Machine-learning estimates, not calculations

surrogate HSE06 run on wurtzite AlN, interstitial Cl next to interstitial Mn (remark: shallow levels aren't counted) finished: transition level below conduction band (+4/+3) = 5.38 eV
ML-estimated HSE06 run on zinc-blende InP, Cd on In's site next to Ti on In's site (remark: shallow levels aren't counted) finished: 0/-1 thermodynamic level below the CBM = 0.02 eV
surrogate HSE06 run on zinc-blende SiGe, F substituting for Si immediately neighbouring Ca occupying one Ge site, an ordered alloy (remark: shallow levels aren't counted) finished: energy of the 0/-1 transition below the conduction band bottom = 0.35 eV
ML-HSE06 run on wurtzite GaN, Sr at a site normally held by Ga and P substituting for N on neighbouring sites (remark: shallow levels aren't counted) finished: transition level below conduction band (+4/+1) = 2.72 eV